These calculated values have been blurred a little, so none is exact

{"formula": "wurtzite BeO", "case": "interstitial Cr diffusion, neutral, unpaired electrons: 4", "xc": "approximate HSE06 hybrid DFT", "barrier to long-range migration in three dimensions [eV]": 1.62}
{"formula": "rhombohedral LaAlO3", "case": "interstitial In diffusion, +1 charge state", "xc": "approximate r2SCAN meta-GGA", "remark": "r2SCAN's barrier changed by -0.31 eV from the smaller supercell to the larger, so it may not be converged in the cell's size", "2D migration barrier in the (0 0 1) plane [eV]": 1}
{"formula": "InP", "sg": "F-43m", "case": "Ti migration by the interstitial mechanism, zinc-blende, charge +2, unpaired electrons: 2", "xc": "approximate HSE06 hybrid DFT", "barrier to long-range migration in three dimensions [eV]": 1.26}
{"formula": "zinc-blende GaP", "case": "N–vacancy pair moving on the P sublattice, -1 charge state", "xc": "approximate r2SCAN meta-GGA", "barrier to long-range migration in three dimensions [eV]": 2.34}
{"formula": "HfZrO4", "sg": "Pc", "case": "Ti migration by the interstitial mechanism, ordered ferroelectric, charge +4", "xc": "approximate r2SCAN meta-GGA", "remark": "The lowest form's or the saddle's largest moves, in the smaller cell and then in HSE06, add up to over 0.8 Å, so HSE06's value is less sure", "migration barrier height along [1 0 0] [eV]": 2.59}
{"formula": "bixbyite Y2O3", "case": "B–vacancy pair moving on the Y sublattice, -3 charge state", "xc": "approximate r2SCAN meta-GGA", "barrier to long-range migration in three dimensions [eV]": 3.11}
{"formula": "fluorite-type CaF2", "case": "interstitial Li diffusion, +1 charge state", "xc": "approximate HSE06 hybrid DFT", "barrier to long-range migration in three dimensions [eV]": 1.24}
{"formula": "bixbyite In2O3", "case": "interstitial Au diffusion, +1 charge state", "xc": "approximate r2SCAN meta-GGA", "barrier to long-range migration in three dimensions [eV]": 1.4}
{"formula": "zinc-blende BAs", "case": "interstitial Ag diffusion, +1 charge state", "xc": "approximate r2SCAN meta-GGA", "barrier to long-range migration in three dimensions [eV]": 1.5}
{"formula": "hexagonal BN", "case": "interstitial Sn diffusion, neutral, unpaired electrons: 2", "xc": "approximate r2SCAN meta-GGA", "2D migration barrier in the (0 0 1) plane [eV]": 0.15}
{"formula": "bulk 2H-WSe2", "case": "interstitial Sn diffusion, +2 charge state", "xc": "approximate r2SCAN meta-GGA", "remark": "r2SCAN's barrier changed by -0.26 eV from the smaller supercell to the larger, so it may not be converged in the cell's size", "2D migration barrier in the (0 0 1) plane [eV]": 1.79}
{"formula": "InGaZnO4", "sg": "P2/m", "case": "La migration by the interstitial mechanism, ordered crystalline, charge +3", "xc": "approximate r2SCAN meta-GGA", "remark": "In r2SCAN another form that isn't compact lies up to 0.5 eV below the one that the barrier counts from", "migration barrier height along [0 1 0] [eV]": 2.06}
{"formula": "rutile SnO2", "case": "interstitial La diffusion, +3 charge state", "xc": "approximate r2SCAN meta-GGA", "remark": "The lowest form's or the saddle's largest moves, in the smaller cell and then in HSE06, add up to over 0.8 Å, so HSE06's value is less sure", "barrier to long-range migration in three dimensions [eV]": 1.8}
{"formula": "Ni", "sg": "Fm-3m", "case": "F migration by the interstitial mechanism, fcc", "xc": "approximate r2SCAN meta-GGA", "barrier to long-range migration in three dimensions [eV]": 0.79}
{"formula": "monoclinic ZrO2", "case": "interstitial Ar diffusion, neutral", "xc": "approximate r2SCAN meta-GGA", "2D migration barrier in the (1 0 0) plane [eV]": 2.07}
{"formula": "ZrSiO4", "sg": "I41/amd", "case": "Ta migration by the interstitial mechanism, zircon-type, charge +5", "xc": "approximate r2SCAN meta-GGA", "migration barrier height along [0 0 1] [eV]": 1.65}